Estimates, from a fitted model

For each compound: ML-estimated fundamental gap [eV]; ML-estimated energy of formation [eV/atom]; ML-estimated melting point T_m [K]; ML-estimated Debye temperature [kelvin]; ML-estimated modulus of rigidity [GPa]
Bi$_{0.95}$Tb$_{0.05}$TeI | 0.45 -0.34 848 127 10.7
Ho2CuGe2Se6 | 1.46 -1.1 1245 229 26.3
Lu2S0.05Se0.95O2 | 3.56 -3.5 2300 333 67
HoCo0.8Mg0.2O3 | 1.73 -2.8 1941 464 87
Cu$_{0.05}$Hf$_{0.94}$As$_{0.06}$Se$_2$ | 1.11 -1.3 1616 196 22.7
Hf$_{0.3}$Al$_{0.7}$O$_{1.15}$ | 2.31 -3.1 2229 583 113
Tl$_{0.1}$Zn$_{0.98}$Cu$_{1.82}$Si$_{0.85}$Ge$_{0.18}$Se$_4$ | 1.90 -0.50 1182 263 27.5
Rb2PdSe8 | 1.49 -0.51 736 155 8.7
FeH$_8$Cl$_2$S$_4$ | 2.96 -0.45 478 256 8.6
NaTaTiO$_5$ | 3.44 -3.0 1615 434 52
Rb$_2$Al$_3$O$_8$ | 5.45 -2.4 1315 387 28.5
CoAgSe$_2$ | 0.42 -0.29 1083 207 23.4
Ca$_2$MgAs$_2$ | 1.74 -1.2 1597 327 30.4
Na$_5$In$_2$FeS$_7$ | 2.00 -1.1 1015 250 14.3
Pb$_{0.34}$Ga$_{0.66}$Te | 0.78 -0.44 953 162 15.9
NaNb0.2Ta0.8O3 | 3.73 -2.8 1725 485 76